Surrogate-model predictions

Calculations on WC-type ZrTe(10-10) on a tetragonal Cu2HgGeS4(001) substrate with ML-r²SCAN+rVV10 (remark: this method failed a lab check: work of separation) yield an interfacial work of separation of 0.55 J/m^2.
Calculations on tetragonal TiAl3(112) on a cubic Cs2SnCl6(100) substrate with ML-r²SCAN+rVV10 (remark: this method failed a lab check: work of separation) yield an interfacial work of separation of 0.3 J/m^2.
Calculations on Fm-3m CoO(100) on Ima2 Ba2In2O5(100) with ML-r²SCAN+rVV10 yield an interfacial work of separation of 1.17 J/m^2.
Calculations on hexagonal NbAu2(10-10) on a hexagonal Ti2GaC(0001) substrate with ML-r²SCAN+rVV10 yield an interfacial work of separation of 4.44 J/m^2.
With ML-r²SCAN+rVV10, we obtain for cubic NiMnSb(110) on a hexagonal InN(11-20) substrate (remark: this method failed a lab check: work of separation) an interfacial work of separation of 1.76 J/m^2.
Calculations on P63/mmc Ti3AlC2(0001) on R-3m RbLuO2(0001) with ML-r²SCAN+rVV10 (remark: this method failed a lab check: work of separation) yield an interfacial work of separation of 0.51 J/m^2.
Calculations on cubic YMg(100) on a tetragonal Ti3Ge(110) substrate with ML-r²SCAN+rVV10 yield an interfacial work of separation of 2.36 J/m^2.
Calculations on Fm-3m Pt(100) on P-3m1 SrMg2Sb2(0001) with ML-r²SCAN+rVV10 (remark: this method failed a lab check: work of separation) yield an interfacial work of separation of 2.87 J/m^2.
With ML-r²SCAN+rVV10, we obtain for bcc Nb(110) on a rhombohedral Sb2Te3(0001) substrate (remark: this method failed a lab check: work of separation) an interfacial work of separation of 2.38 J/m^2.
Calculations on tetragonal Ti5Si4(001) on a cubic GeTe(100) substrate with ML-r²SCAN+rVV10 (remark: this method failed a lab check: work of separation) yield an interfacial work of separation of 2.19 J/m^2.
With ML-r²SCAN+rVV10, we obtain for cubic Co2MnSi(111) on an orthorhombic NbB(010) substrate an interfacial work of separation of 5.17 J/m^2.
Calculations on cubic C(100) on a rhombohedral MgCN2(01-12) substrate with ML-r²SCAN+rVV10 yield an interfacial work of separation of 1.52 J/m^2.
Calculations on hexagonal V2AlC(0001) on a trigonal Sm2O2S(0001) substrate with ML-r²SCAN+rVV10 (remark: this method failed a lab check: work of separation) yield an interfacial work of separation of 2.5 J/m^2.
With ML-r²SCAN+rVV10, we obtain for orthorhombic Y3Ge5(011) on a fcc Ac(100) substrate an interfacial work of separation of 2.39 J/m^2.
Calculations on hexagonal MoS2(0001) on an orthorhombic LaInO3(100) substrate with ML-r²SCAN+rVV10 yield an interfacial work of separation of 0.46 J/m^2.
With ML-r²SCAN+rVV10, we obtain for the K(110)/MgWO4(−111) interface (remark: this method failed a lab check: a work of adhesion's change between two substrates) an interfacial work of separation of 0.73 J/m^2.